# Surrogate-model predictions for real and hypothetical materials

At the ML-DFT-r2SCAN level, AgNiMgSi$_{2}$ (space group I$\bar{4}$m2, No. 119) shows a d(log moment)/d(log volume) of 3.46.